Estimates from a network trained on simulations (not calculations)

According to ML-HSE06 + spin-orbit coupling, the InxAl1−xSb (x = 0.375)–InxAl1−xSb (x = 0.5) heterointerface, coherently strained to (110)-oriented GaAs has an estimated band gap E_g of In0.5Al0.5Sb of 0.44 eV.
At the ML-HSE06 + spin-orbit coupling level, the CdxMg1−xS (x = 0.0625)–InAs1−xPx (x = 0.1875) heterointerface, coherently strained to (001)-oriented InAs shows an estimated band gap E_g of InAs0.8125P0.1875 of 0.47 eV.
At the ML-HSE06 + spin-orbit coupling level, the InxAl1−xSb (x = 0.25)–In0.125Al0.3125Ga0.5625As0.875Sb0.125 heterointerface, coherently strained to (001)-oriented InP shows an estimated band gap E_g of In0.125Al0.3125Ga0.5625As0.875Sb0.125 of 1.0 eV.
According to ML-HSE06 + spin-orbit coupling, In0.4375Al0.5625As0.4375P0.5625/MgS0.9375Te0.0625 on GaAs(001) has an estimated band gap E_g of MgS0.9375Te0.0625 of 3.6 eV.
According to ML-HSE06 + spin-orbit coupling, the AlAs1−xSbx (x = 0.875)–MgS0.5Se0.0625Te0.4375 heterointerface, coherently strained to (001)-oriented GaSb has an estimated band gap E_g of MgS0.5Se0.0625Te0.4375 of 2.9 eV.
According to ML-HSE06 + spin-orbit coupling, the In0.5Ga0.5As0.5625P0.4375–Ge heterointerface, coherently strained to (001)-oriented GaAs has an estimated band gap E_g of Ge of 0.7 eV.
According to ML-HSE06 + spin-orbit coupling, the InAs1−xPx (x = 0.0625)–In0.875Al0.125As0.25P0.75 heterointerface, coherently strained to (001)-oriented GaSb has an estimated band gap E_g of In0.875Al0.125As0.25P0.75 of 0.9 eV.
According to ML-HSE06 + spin-orbit coupling, Ge0.875Sn0.125/Si0.0625Ge0.9375 on Ge(110) has an estimated band gap E_g of Si0.0625Ge0.9375 of 0.8 eV.